Output of a DFT surrogate for real and hypothetical materials (not first-principles results).

formula; symmetry; theory; bulk-to-shear modulus ratio
Sr4Zn6SiPt9Au2; P4mm; ML-r²SCAN; 3.20
Ga2Sc; C2/m; ML-r²SCAN; 1.59
Y3Ga4In2; C2/m; ML-r²SCAN; 1.44
Au4VMo3; Pmmm; ML-r²SCAN; 3.31
Sr3Pt6Ga2; Im-3m; ML-r²SCAN; 2.19
Sr2YAlGe2P3N3; R-3; ML-r²SCAN; 1.68
BiOAt; P4/nmm; ML-r²SCAN+rVV10; 1.72
C10H12Nd2O14; P-1; ML-r²SCAN+rVV10; 2.16
Pr2UN3; C2/m; ML-r²SCAN; 1.68
BaPdSi4; C2/m; ML-r²SCAN; 1.58
Sn3SiSe5; P21; ML-r²SCAN; 1.57
ZrBi; P213; ML-r²SCAN; 1.93